Predictions of a model fitted to DFT for real and hypothetical materials (not simulated directly):

We ran ML-r2SCAN+rVV10 with HSE06 band edges on Al on Si's site in Ag2CdSiS4 [I-42m] (remark: further charges may be stable) and found that its acceptor level (-1/0) above E_v is 0.22 eV.

When the nickel oxide Ni2O [Pn-3m, #224] is calculated with ML-r2SCAN+U, the conduction-band effective mass is 1.25 m_0.

We ran ML-r2SCAN+rVV10 on Os(0001) on LaOCl(001) (matlockite structure) (remark: this method failed a lab check) and found that its interface separation energy is 0.56 J/m2.

We ran ML-DFT-PBEsol on CsRbTl4Cu4Se6 [P4/mmm, #123] and found that its bulk elastic modulus is 30.0 GPa.

We ran ML-r2SCAN+rVV10 on bilayer ZrTe (remark: this method failed a lab check) and found that its separation energy per unit area is 0.493 J/m2.

When the (10-1) surface of HgZn2S3 [Cc] is calculated with ML-r2SCAN+rVV10, the surface energy is 0.57 J/m2.

When the (110) surface of Cs2PbS3 [P-1] is calculated with ML-DFT (r2SCAN), the ionisation energy is 4.51 eV.

When NaP2RhSe2O [C2, #5] is calculated with ML-r2SCAN+rVV10, the modulus of rigidity is 22.8 GPa.

When a neutral O monovacancy in AmB4O7 [Pmn21, #31] (O-rich chemical potentials) is calculated with ML-PBE0, the ΔE_f is 5.94 eV.

When 1L-GaS in contact with MoSi2(110) is calculated with ML-r2SCAN+rVV10 with HSE06 band edges (remark: this method failed a lab check), the n-type SBH is 0.54 eV.

We ran ML-DFT (r2SCAN) on the (001) face of ZrNbO3N [P-1, #2] (from the bulk band edges) and found that its ionisation energy is 7.16 eV.

We ran ML-DFT (r2SCAN) on a neutral Y vacancy in YPdIn2 [Cmcm] (Y-rich) and found that its ΔE_f is 2.79 eV.

We ran ML-DFT (r2SCAN) on Sc3Nb on amorphous ZrO2 (remark: a learned potential made the glass) and found that its unrelaxed W_sep is 4.83 J/m2.

When amorphous W17Si9As74 is calculated with ML-r2SCAN with HSE06's shift (remark: a learned potential made the glass; this method failed a lab check), the predicted optical gap E_opt from Tauc extrapolation is 1.48 eV.

When a-Ga–La–O–N (28.7 at.% Ga, 12.9 at.% La, 50.2 at.% O and 8.2 at.% N) is calculated with an ML model of a learned potential, the mass density is 5.03 g cm⁻³.

When Nd2SiO4(CN2) [P-1, #2] is calculated with ML-hybrid DFT (HSE06), the high-frequency dielectric constant is 3.57.

When a film of NiAl(110) on TiSi-terminated Ti5Si3(10−11) (Mn5Si3 structure) is calculated with ML-r2SCAN+rVV10 (remark: this method failed a lab check), the interface separation energy is 3.03 J/m2.

When SiGe(100) covered by NbRh3 is calculated with ML-r2SCAN with HSE06 band edges (remark: this method failed a lab check), the n-type SBH is 0.73 eV.

We ran ML-r2SCAN+rVV10 on the manganese cobalt silicide MnCoSi4 [Cmce, #64] and found that its average LTC at 300 K excluding isotope scattering, from r2SCAN Boltzmann transport calculations is 21.8 W/m-K.

We ran ML-hybrid DFT (HSE06) on amorphous Mg58Sc26Ti16 oxide (remark: a learned potential made the glass) and found that its predicted gap with tail states is 4.56 eV.

When LiH2PO3 [Pna21] is calculated with ML-DFT (r2SCAN), the static dielectric constant κ is 4.57.

When the (101) face of sodium hafnium selenide Na4HfSe4 [P42/nmc, #137] (from the bulk band edges) is calculated with ML-hybrid DFT (HSE06), the ionisation energy is 5.28 eV.

We ran ML-r2SCAN+rVV10 on a-Si–Al–Y–O–N (33 at.% Si, 3.5 at.% Al, 2.8 at.% Y, 30.9 at.% O and 29.7 at.% N) (remark: a learned potential made the glass) and found that its mass density is 2.99 g cm⁻³.

We ran ML-DFT (r2SCAN) on Ti3Mn12C4N3 [Pbcm] and found that its predicted electronic band gap is 0.00 eV.

We ran ML-r2SCAN+rVV10 on a-La–Al–O–N (26 at.% La, 17.3 at.% Al, 40.3 at.% O and 16.4 at.% N) (remark: a learned potential made the glass) and found that its formation energy per atom is -2.88 eV/atom.

We ran ML-r2SCAN+rVV10 with HSE06 band edges on F-43m GaN(110)/I4/mmm Ca4P2O(001) and found that its VBO (GaN relative to Ca4P2O) is -1.34 eV.

When Ba2Cu(ZrO3)3 [P-1, #2] is calculated with ML-hybrid DFT (HSE06), the high-frequency dielectric constant is 4.17.

We ran ML-DFT (r2SCAN) on the (210) surface of LaRu2B2C [Fmmm] and found that its vacuum work function is 3.68 eV.

When N7H12O2 [P21, #4] is calculated with ML-r2SCAN+rVV10, the m_h* is 14.2 m_0.

We ran ML-DFT (r2SCAN) on the rubidium molybdenum selenide RbMo3Se3 [P63/m, #176] and found that its ΔH_f is -0.85 eV/atom.

We ran ML-DFT (r2SCAN) on a-SiB:H (24 at.% Si, 72 at.% B and 4 at.% H, mass density 2.212 g cm⁻³) (remark: a learned potential made the glass) and found that its DC dielectric constant is 18.2.

We ran ML-r2SCAN+U on the lithium nickel ruthenium oxide Li3Ni2RuO6 [C2/m, #12] (temp. 300 K) and found that its lattice thermal conductivity without isotope scattering is 5.3 W/m-K.